Formula, Theory, Remark, Work of adhesion (W_ad) [J/m2]
bilayer Mn3Te4, ML-r2SCAN+rVV10, this method failed a lab check, 0.505
2L-LuAgP₂Se₆, ML-r2SCAN+rVV10, this method failed a lab check, 0.256
2L-PaSe₃, ML-r2SCAN+rVV10, this method failed a lab check, 0.341
2L-Ta₂Te₃, ML-r2SCAN+rVV10, this method failed a lab check, 0.352